## amorphous SiO2/HfO2 with an oxide layer of 75% Pa and 25% Ce
ML-r²SCAN results
remark: a learned potential made the glass; this method failed a lab check; the HfO2 is largely crystalline
change in threshold voltage: -0.37 V

## Hg8Cd7SbTe8S8 in P1
ML-HSE06 results
estimated Eg: 0.1 eV

## Mg22TiP7N9 in C2/m
ML-r²SCAN results
remark: without LO-TO splitting
highest optical phonon frequency at Γ: 649 cm⁻¹

## BeMg15Si16As32 in No. 81
ML-r²SCAN results
Tr(κL)/3 of the isotopically pure material at room temperature (BTE, r2SCAN functional): 16 W/(m K)

## NiBSeS2 in No. 198
ML-r²SCAN results
formation enthalpy: -0.3 eV per atom

## Fm-3m HfN(100) on Pm-3m BaSnO3(100)
ML-r2SCAN+rVV10 results
remark: this method failed a lab check
work of separation: 3.3 J m⁻²

## SnAlTi2 in No. 63, (010) facet
ML-r²SCAN results
work function Φ: 4.6 eV

## SrAg5Al7 in Imm2
ML-r²SCAN results
bulk elastic modulus: 88 GPa

## Ca5Ge3/Si (100), with Ge segregation
ML-r²SCAN results
specific interfacial energy: 0.2 J m⁻²

## Mo8NiMg7Y16O48 in No. 2, temperature: 300 K
ML-r2SCAN+U results
isotope-pure lattice thermal conductivity (LTC): 5 W/(m K)

## GaScMgCa in No. 12
ML-r²SCAN results
unscreened plasma frequency: 2.5 eV

## Cs2Te2O5 in Pbca
ML-r²SCAN results
total (electronic + ionic) dielectric constant: 9

## trigonal BaMg2P2 (0001) with a tetragonal Pa (110) overlayer
ML-r2SCAN+rVV10 with HSE06 band edges results
remark: this method failed a lab check
n-type SBH: 0.0 eV

## Ni2Ge (dinickel germanide) in No. 88
ML-HSE06 results
estimated Eg: 0.0 eV

## Si39As5Te10Se46 glass
ML-r2SCAN with HSE06's shift results
remark: a learned potential made the glass; this method failed a lab check
estimated optical band gap Eg from the Tauc plot: 2.0 eV

## Ge5N4 in No. 87, (001) facet
ML-r²SCAN results
surface energy per unit area: 0.5 J m⁻²

## Ni6ZnSb in P-6m2
ML-r2SCAN+rVV10 results
formation enthalpy: -0.1 eV per atom

## hexagonal MgMoN2 (0001) deposited on rhombohedral GeTe (11-20)
ML-r2SCAN+rVV10 with HSE06 band edges results
band offset VBM(film) − VBM(substrate): 0.5 eV

## WNiCu2S6 in No. 1
ML-HSE06 results
estimated Eg: 0.7 eV

## amorphous SiO2/HfO2 with a mixed-oxide dipole layer (75% Be, 25% Ti)
ML-r²SCAN results
remark: a learned potential made the glass; this method failed a lab check; the HfO2 is largely crystalline
change in threshold voltage: 0.12 V

## InAg3Sc4 in No. 166
ML-r²SCAN results
estimated Eg: 0.0 eV

## Hg0.125Zn0.8125Mg0.0625Se/GaAs0.75P0.25 on In0.3125Al0.6875P(001)
ML-HSE06 with spin–orbit coupling results
remark: this method failed a lab check
band offset CBM(second layer) − CBM(first layer): 0.3 eV

## amorphous Si84Y10La6 oxynitride with 35% N
an ML model of a learned potential results
specific mass: 3.2 g/cm³

## W3S4 in No. 148, (3-1-21) facet
ML-r²SCAN results
surface energy per unit area: 0.5 J m⁻²